Task: estimate the ML-r2SCAN result for ordered Cs0.75Rb0.25SnBr3 (space group Pm).
Answer: r2SCAN electronic dielectric constant 4.61